Rough figures, taken from calculations and perturbed at random

[approximate HSE06] GeO2, diffusing Au interstitials, q = +3, rutile: migration barrier (along [0 0 1]) = 0.92 eV
[approximate r2SCAN] fluorite-type NiSi2, Ta(Ni) diffusing via V(Ni) (remark: In r2SCAN the search met a form with two or more host atoms on other elements' sites, 1.7 eV under the path's top): kinetic barrier to long-range diffusion (in all three dimensions) = 2.57 eV
[approximate r2SCAN] Si [Fd-3m], Se hopping via vacancies, diamond-cubic, on Si's site, paired with a vacancy of Si, charge +1, unpaired electrons: 1 (remark: The lowest form's or the saddle's largest moves, in the smaller cell and then in HSE06, add up to over 0.8 Å, so HSE06's value is less sure): migration barrier (in all three dimensions) = 2.25 eV
[approximate HSE06] Cu2O [Pn-3m], Ge(i) with charge 0, cuprite (remark: The lowest form's or the saddle's largest moves, in the smaller cell and then in HSE06, add up to over 0.8 Å, so HSE06's value is less sure): migration energy (in all three dimensions) = 1.02 eV